Neural-network predictions for known or invented materials.

| Compound | Space group | Functional | Result |
|---|---|---|---|
| LaGe3 | P6_3/mmc | ML-r²SCAN | Fermi-level density of states 0.407 per eV per atom |
| MgCu6Na10O12 | Cm | ML-r²SCAN+U | ΔE to next VB (same spin) 0.022 eV |
| V3In3O11 | Pca21 | ML-r²SCAN+U | energy of the lowest non-ferromagnetic order relative to the ferromagnetic state 1 meV per magnetic atom |
| ScLiSrTe2Se | Cmcm | ML-r²SCAN+rVV10 | vibrational free energy at 298 K -35 meV/atom |
| Mg2Sc4Pt3Rh3 | P3 | ML-r²SCAN | smallest principal plasma frequency 3.31 eV |
| RhIr2Ni4Sc | P-31m | ML-r²SCAN | shear wave velocity 2.80 km s⁻¹ |
| LiCs2Cl3 | C2/c | ML-r²SCAN+rVV10 shifted to the HSE06 gap | E_onset (direct absorption, α = 1/μm) 6.61 eV |
| Ti3Fe3Pt4Rh8 | P4/mmm | ML-r²SCAN | optical absorption per unit volume of a small spherical particle in water between 700 and 1350 nm 2.76 μm²/μm³ |
| Bi2LaS4Cl | P4/mmm | ML-r²SCAN+rVV10 | volumetric mass density 5.72 g/cm^3 |
| TcMg2N3 | P-1 | ML-r²SCAN | volumetric mass density 4.90 g/cm^3 |
| YLa5Ge4 | P2_1/m | ML-r²SCAN | volumetric mass density 6.07 g/cm^3 |
| Bi2ZnRh7P2 | I4/mmm | ML-r²SCAN | ε2^inter(3 eV) 12.5 |